1. KBiWMoO$_{8}$ (I-4, tetragonal): ML-r²SCAN+rVV10 conduction-band effective mass 1.72 mₑ
2. C$_{18}$H$_{22}$Cl$_{4}$Br$_{6}$O$_{4}$Pt (P-1, triclinic): ML-r²SCAN+rVV10 conduction-band effective mass 4.7 mₑ